Surrogate-model predictions

Task: estimate the ML-HSE06 result for the nearest-neighbour pair of one Nb atom in place of a host In atom and a single S atom replacing As in CuAu-type InGaAs2 (an ordered alloy).
Answer: complex binding energy for total charge +1 0.27 eV

Task: estimate the estimated HSE06 result for a nearest-neighbor pair of Zn in place of one La atom and a Hf_La substitution in hexagonal La2O3.
Answer: complex binding energy with E_F at mid-gap 0.47 eV